| Formula | Symmetry | System | Theory | Remark | Result |
|---|---|---|---|---|---|
| monoclinic Ba₂GeS₄ | P2₁ | - | ML-r2SCANh | without LO-TO splitting | ω_max(Γ) 418 cm^-1 |
| InAs/In₀.₂₅Al₀.₇₅As₀.₈₁₂₅Sb₀.₁₈₇₅ heterojunction (substrate: InP(001)) | - | - | ML-HSE06 + SOC | this method failed a lab check | ΔEc (In₀.₂₅Al₀.₇₅As₀.₈₁₂₅Sb₀.₁₈₇₅ relative to InAs) 1.05 eV |
| orthorhombic Tb₈Co₂₈Ni₃B₉(001) surface | Cmcm | - | ML-r2SCAN meta-GGA | - | work function Φ 3.73 eV |
| cubic Al (aluminum) | Fm3̄m | dilute solid solution of rhodium | ML-r2SCAN meta-GGA | - | enthalpy of dissolution of the solute from its elemental form -2.19 eV |
| orthorhombic CaSi₂O₅(010) surface | Pbam | - | ML-r2SCAN meta-GGA | - | γ_surf 1.36 J/m² |
| monoclinic Ta₂Ga₃ | C2/m | Ga vacancy hopping, path: the easiest | ML-r2SCAN+rVV10 on a learned potential's paths | - | migration barrier Em 0.55 eV |
| crystalline Nb₃Re in contact with a-HfO₂ | - | - | ML-r2SCAN meta-GGA | a learned potential made the glass | ideal work of separation with unrelaxed surfaces 3.21 J/m² |
| monoclinic Zn₃WO₆ | C2/c | - | ML-r2SCAN meta-GGA | - | estimated energy band gap 2.78 eV |